Machine-learning estimates, not calculations

B-terminated MgB₂(0001) covered by CuZn(110); surrogate r2SCAN+rVV10 (remark: this method has passed no lab check, and failed one on pairs that react); work of separation: 3.51 J/m²
fcc Pt(100) on top of cubic Ag₃PO₄(100); surrogate r2SCAN+rVV10 (remark: this method failed a lab check: work of separation); work of separation: 1.87 J/m²